Estimated by a model fitted to DFT

4H-SiC (P63mc), Mg on C's site next to vanadium (V, which isn't a vacancy) on Si's site
functional: estimated HSE06
remark: shallow levels aren't counted
E(2+/+) - E_VBM: 0.48 eV

wurtzite GaN, Y in place of one Ga atom next to a N_i interstitial
functional: ML-predicted HSE06
remark: shallow levels aren't counted
E(+1/0) − E_VBM: 1.71 eV

wurtzite AlN, complex of Nb substituting for Al and the Al vacancy
functional: ML-predicted HSE06
remark: shallow levels aren't counted
(+1/0) level measured from the valence band maximum: 1.57 eV

HfO2 (Pca21), interstitial C as a nearest neighbour of the Li_Hf substitutional defect
functional: ML-predicted HSE06
remark: shallow levels aren't counted
-2/-3 level relative to the VBM: 4.07 eV